ML-r2SCAN+rVV10 predicts that a two-layer RhCSeO3F3 slab (remark: this method failed a lab check) has a work of separation of 0.23 J/m². ML-r2SCAN+rVV10 gives a two-layer AgCN2H3 slab (remark: this method failed a lab check) a work of separation of 0.36 J/m². ML-r2SCAN+rVV10 predicts that a two-layer InGeSe3 slab (remark: this method failed a lab check) has a work of separation of 0.26 J/m². ML-r2SCAN+rVV10 predicts that a two-layer BiTe3 slab (remark: this method failed a lab check) has a work of separation of 0.37 J/m². ML-r2SCAN+rVV10 predicts that bilayer Sb2SeS2 (remark: this method failed a lab check) has a work of separation of 0.29 J/m². ML-r2SCAN+rVV10 gives bilayer PtTe (remark: this method failed a lab check) a work of separation of 0.71 J/m². ML-r2SCAN+rVV10 predicts that a two-layer Cu2WS4 slab (remark: this method failed a lab check) has a work of separation of 0.27 J/m². ML-r2SCAN+rVV10 predicts that a two-layer NbRuSe4 slab (remark: this method failed a lab check) has a work of separation of 0.37 J/m².